A fitted model's guesses (not simulated directly)

Compound; Functional; Remark; Interfacial cleavage energy [J/m^2]
Cu (111)/Ti-terminated 211 MAX-structured Ti2AlN (0001) stack; ML-r²SCAN+rVV10; this method failed a lab check; 4.4
Al (001)/Sr-terminated orthorhombic perovskite-structured SrSnO3 (010) stack; ML-r²SCAN+rVV10; this method failed a lab check; 1.1
Rh (001)/β-NaFeO2-structured LiGaO2 (100) stack; ML-r²SCAN+rVV10; this method failed a lab check; 2.2
Al (111)/Zr-terminated orthorhombic perovskite-structured SrZrO3 (101) stack; ML-r²SCAN+rVV10; this method failed a lab check; 1.2